# Predictions of a model fitted to DFT for materials that may not exist

RbNaSr2Br6 in R3
functional: ML-DFT-HSE06
electronic dielectric constant: 2.63

monoclinic Bi4Al2SrRb2Te12 in C2/m
functional: ML-DFT-r2SCAN
electronic contribution to the dielectric constant from r2SCAN: 9.8

monoclinic Al2BeMgCaN4 in P2/m
functional: ML-DFT-HSE06
electronic dielectric constant: 4.55

tetragonal Pb2IrTiIn5O8S in I4
functional: ML-r²SCANh
electronic dielectric constant: 7.47

orthorhombic MnZn4Se4S in Imm2
functional: ML-DFT-r2SCAN
electronic contribution to the dielectric constant from r2SCAN: 6.17

monoclinic cesium indium diphosphate (CsInP2O7) in P2_1/c
functional: ML-PBE0
electronic dielectric constant: 2.53

orthorhombic CaNaCsI3Br in Pnma
functional: ML-DFT-r2SCAN
electronic contribution to the dielectric constant from r2SCAN: 3.06

ZnFe2Cu2NiSn2O8 in P21
functional: ML-DFT-r2SCAN
electronic contribution to the dielectric constant from r2SCAN: 6.49

monoclinic Zn3LiRbO4 in Cm
functional: ML-DFT-r2SCAN
electronic dielectric constant: 3.70

orthorhombic V3ZnO8 in Pnma
functional: ML-r²SCAN+U and HSE06
electronic dielectric constant: 4.46

triclinic Sr2Sb6S11 in P1
functional: ML-DFT-r2SCAN
electronic dielectric constant: 8.4

orthorhombic CoBa4SbO8 in Cmmm
functional: ML-DFT-r2SCAN
electronic dielectric constant: 4.61

tetragonal KZn2BO3F2 in I4mm
functional: ML-r²SCAN0
electronic dielectric constant: 2.23

Cs2SnI2Br2 in P1
functional: ML-DFT-HSE06
electronic dielectric constant: 4.04

monoclinic SnCoBi2O6 in P2_1
functional: ML-DFT-HSE06
electronic dielectric constant: 5.25

monoclinic V3Ta2SbO15 in P2_1/c
functional: ML-DFT-HSE06
electronic dielectric constant: 3.93

monoclinic C6H8Cl2N4O8 in P2_1/c
functional: ML-DFT-HSE06
electronic dielectric constant: 2.62

tetragonal Mg4Se7S7 in I4_1/amd
functional: ML-DFT-r2SCAN
electronic contribution to the dielectric constant from r2SCAN: 6.50

Be2Mg2(CN2)N2 in P63/mmc
functional: ML-DFT-HSE06
electronic dielectric constant: 3.72

trigonal AcCs3Ge2O6F2 in P-3m1
functional: ML-DFT-r2SCAN
electronic dielectric constant: 2.79

monoclinic Zn2Y2S5 in C2/c
functional: ML-DFT-HSE06
electronic dielectric constant: 5.44

triclinic AlScZnSeS3 in P1
functional: ML-DFT-r2SCAN
electronic dielectric constant: 5.71

orthorhombic BeYAcH8 in Pnma
functional: ML-DFT-HSE06
electronic dielectric constant: 5.10

BeZn2Sn3As2P4 in P21
functional: ML-r²SCANh
electronic dielectric constant: 10.3

cubic TaLiK2O4 in Pm-3n
functional: ML-PBE0
electronic dielectric constant: 2.44

rhombohedral zinc zirconate (ZnZrO3) in R-3c
functional: ML-DFT-HSE06
electronic dielectric constant: 4.26

monoclinic TaMgLu2O5N in Pc
functional: ML-r²SCAN+U and HSE06
electronic dielectric constant: 4.34

trigonal SnCoZnF6 in P-31c
functional: ML-DFT-HSE06
electronic dielectric constant: 2.71

Ca2Fe2TaN5 in Pnma
functional: ML-DFT-r2SCAN
electronic dielectric constant: 9.4

orthorhombic Be4Sr2RaSi4B4O21 in Pmn2_1
functional: ML-DFT-r2SCAN
electronic dielectric constant: 2.91

orthorhombic Sn2Cs2O3 in Pnma
functional: ML-DFT-r2SCAN
electronic contribution to the dielectric constant from r2SCAN: 3.62

Lu3Ga5O12 in Ia-3d
functional: ML-HSE06, on the structure from r²SCAN+U
electronic dielectric constant: 3.68